Surrogate-model predictions

Formula  Symmetry  System  Theory  Result
cubic diamond (carbon)  -  nearest-neighbor Li_i–Si_C pair  estimated HSE06  binding energy for Si_C^{×} + Li_i′ -> (Si_C-Li_i)′ (isolated defects minus complex) 1.14 eV
h-boron nitride  P6_3/mmc  nearest-neighbor Si_N–Sc_B pair  estimated HSE06  binding energy for Sc_B^{×} + Si_N^{••} -> (Sc_B-Si_N)^{••} (isolated defects minus complex) 2.04 eV